Neural-network predictions for materials that may not exist:

## Zr3MoAl2 (No. 12)
ML-DFT (PBEsol) results
phonon-limited resistivity at 300 K: 100 μΩ cm